Within ML-r²SCAN with HSE06 band edges, the point defect O(F) in hexagonal YF3 (yttrium fluoride) (P6_3/m) (remark: further charges may be stable) is found to have a (+1/0) level relative to the valence band maximum of 2.05 eV.

Within ML-r²SCAN with HSE06 band edges, Zr on Y's site in KY3F10 (Fm-3m) (remark: further charges may be stable) is found to have a (+1/0) level relative to the valence band maximum of 7.31 eV.

The point defect O(P) in trigonal AlGeP (P3m1) was studied in ML-DD-RSH-CAM (remark: further charges may be stable), where its (+1/0) level relative to the valence band maximum equals 0.40 eV.

Within ML-HSE06 hybrid DFT, the point defect Te(P) in monoclinic Ba3SnP3 (barium tin phosphide) (P2_1/c) (remark: further charges may be stable) is found to have a (+1/0) level relative to the valence band maximum of 1.06 eV.

Bi on Ti's site in CaTiPd2Bi2 (I-42d) was studied in ML-r²SCAN with HSE06 band edges (remark: further charges may be stable), where its (+1/0) level relative to the valence band maximum equals 0.31 eV.

Within ML-r²SCAN+rVV10 with HSE06 band edges, Sb on Sn's site in MgIn2SnAs4 (I-42m) (remark: further charges may be stable) is found to have a (+1/0) level relative to the valence band maximum of 0.89 eV.

The point defect H(i) in monoclinic ScNbS4 (scandium niobium sulfide) (P2/c) was studied in ML-DD-RSH-CAM (remark: further charges may be stable), where its (+1/0) level relative to the valence band maximum equals 1.31 eV.

The point defect Vac(Cs) in monoclinic Cs2In2As3 (cesium indium arsenide) (C2/m) was studied in ML-HSE06 hybrid DFT (remark: further charges may be stable), where its (+1/0) level relative to the valence band maximum equals 0.08 eV.

Within ML-HSE06 hybrid DFT, the point defect Cl(O) in triclinic C19H10O3 (P-1) (remark: further charges may be stable) is found to have a (+1/0) level relative to the valence band maximum of 1.09 eV.

Within ML-r²SCAN with HSE06 band edges, the point defect Al(Zn) in cubic ZnRh2Se4 (zinc rhodium selenide) (Fd-3m) (remark: further charges may be stable) is found to have a (+1/0) level relative to the valence band maximum of 1.26 eV.

Within ML-r²SCAN with HSE06 band edges, the point defect N(O) in tetragonal GeO2 (P4_2/mnm) (remark: further charges may be stable) is found to have a (+1/0) level relative to the valence band maximum of 0.21 eV.

Within ML-HSE06 hybrid DFT, Ir vacancy in Ti2Ir2BiCl (Pm) (remark: further charges may be stable) is found to have a (+1/0) level relative to the valence band maximum of 0.93 eV.

The point defect Ir(Sb) in monoclinic Ag3SbSe2S2 (C2) was studied in ML-r²SCAN+rVV10 with HSE06 band edges (remark: further charges may be stable), where its (+1/0) level relative to the valence band maximum equals 0.37 eV.

Within ML-r²SCAN+rVV10 with HSE06 band edges, the point defect S(i) in monoclinic MgAu2SnS4 (magnesium gold tin sulfide) (P2) (remark: further charges may be stable) is found to have a (+1/0) level relative to the valence band maximum of 0.37 eV.

The point defect Mn(Hf) in monoclinic Hf3O3N2 (Cm) was studied in ML-HSE06 hybrid DFT (remark: further charges may be stable), where its (+1/0) level relative to the valence band maximum equals 0.25 eV.

Within ML-r²SCAN with HSE06 band edges, the point defect Mg(i) in orthorhombic BaMgSi (barium magnesium silicide) (Pnma) (remark: further charges may be stable) is found to have a (+1/0) level relative to the valence band maximum of 0.25 eV.

The point defect F(Te) in triclinic SmPTe3S (P-1) was studied in ML-HSE06 hybrid DFT (remark: further charges may be stable; 4f levels left out), where its (+1/0) level relative to the valence band maximum equals 0.56 eV.

Within ML-r²SCAN+rVV10 with HSE06 band edges, the point defect Ni(Cu) in monoclinic CuAsO4 (C2/m) (remark: further charges may be stable) is found to have a (+1/0) level relative to the valence band maximum of 0.81 eV.

Within ML-HSE06 hybrid DFT, the point defect Vac(Ge) in monoclinic NaLi3GeO4 (P2_1) (remark: further charges may be stable) is found to have a (+1/0) level relative to the valence band maximum of 1.93 eV.

The point defect Y(i) in orthorhombic NdYSc2O6 (neodymium yttrium scandium oxide) (Pmc2_1) was studied in ML-HSE06 hybrid DFT (remark: further charges may be stable; 4f levels left out), where its (+1/0) level relative to the valence band maximum equals 5.18 eV.

The point defect Ce(In) in tetragonal Cu2InAlTe4 (copper indium aluminum telluride) (I-4) was studied in ML-HSE06 hybrid DFT (remark: further charges may be stable), where its (+1/0) level relative to the valence band maximum equals 0.01 eV.

The point defect F(Se) in orthorhombic CsAs2Se3 (Pnma) was studied in ML-DD-RSH-CAM (remark: further charges may be stable), where its (+1/0) level relative to the valence band maximum equals 1.53 eV.

Zn on Zr's site in ZrSe2 (R-3m) was studied in ML-r²SCAN+rVV10 with HSE06 band edges (remark: further charges may be stable), where its (+1/0) level relative to the valence band maximum equals 0.01 eV.

The point defect Cl(O) in trigonal LiInMo3O8 (lithium indium molybdenum oxide) (P3m1) was studied in ML-DD-RSH-CAM (remark: further charges may be stable), where its (+1/0) level relative to the valence band maximum equals 1.85 eV.